Formula; Symmetry; Functional; σ_abs/V for a small spherical nanoparticle in water at λ = 700–1350 nm [μm²/μm³]
ZrSeZn4; P6/mmm; ML-r2SCAN meta-GGA; 6.0
YZrGa2Si8Ni8; Amm2; ML-r2SCAN meta-GGA; 5.5
Yb7NbGa7Ge7Pd3; C2/m; ML-r2SCAN meta-GGA; 5.0
intermetallic Au3Ag2Bi2; C2/m; ML-r2SCAN meta-GGA; 3.6
In2SnBiSe4; P2/m; ML-r2SCAN+rVV10; 4.1
Zr2CrCoCu2Ga2; P-4m2; ML-r2SCAN meta-GGA; 4.2
ZrSc3AlTc3Rh; I-4m2; ML-r2SCAN meta-GGA; 4.8
Hf2BiP9Au3; R3m; ML-r2SCAN meta-GGA; 3.1
intermetallic MgCdGa; Pnma; ML-r2SCAN meta-GGA; 3.5
Ta2CrNb; P4/mmm; ML-r2SCAN meta-GGA; 5.2
intermetallic Ca2NiZn3Al4; P-6m2; ML-r2SCAN meta-GGA; 5.7
intermetallic Mg3Rh2PdSn3; P-62m; ML-r2SCAN meta-GGA; 5.7
Zr5Ta2Sb (zirconium tantalum antimonide); I4/mcm; ML-r2SCAN meta-GGA; 4.6
Pa3PO3; I4_132; ML-r2SCAN meta-GGA; 11
Ta4Zn; Cmcm; ML-r2SCAN meta-GGA; 4.2
Lu2Ni3Ge; R-3m; ML-r2SCAN meta-GGA; 5.1
CaZn2Al6; P4/mmm; ML-r2SCAN meta-GGA; 2.4
Hf4Ti2Sb3N3; R3m; ML-r2SCAN meta-GGA; 4.9
Pr3Ca2HfAs6 (praseodymium calcium hafnium arsenide); C2/m; ML-r2SCAN+rVV10; 7.8
ScNi7Ag16P8 (scandium nickel silver phosphide); R3m; ML-r2SCAN meta-GGA; 6.8
intermetallic Y2Cu2Sn; Cmmm; ML-r2SCAN meta-GGA; 6.9
GePdAl6; P4/mmm; ML-r2SCAN meta-GGA; 2.6
Y3Rh7Pd2; R-3m; ML-r2SCAN meta-GGA; 3.2
MnNi4Bi12O (manganese nickel bismuth oxide); P-31m; ML-r2SCAN meta-GGA; 3.4
intermetallic LaZr5In4; P4/mmm; ML-r2SCAN meta-GGA; 5.6
SrAgAlGe2; P-62m; ML-r2SCAN meta-GGA; 5.7
Ti2HfSi6; C222; ML-r2SCAN meta-GGA; 5.7
intermetallic Ca3Pd6PtTi2; R-3m; ML-r2SCAN meta-GGA; 4.9
Ta4BP; P4/mcc; ML-r2SCAN meta-GGA; 4.2
intermetallic Ce3Sc3Pt4; C2/m; ML-r2SCAN meta-GGA; 5.2
Ba3Ga4Si2; C2/m; ML-r2SCAN meta-GGA; 6.4
Mg5TiIn8Ga8Pt; Cmmm; ML-r2SCAN meta-GGA; 2.0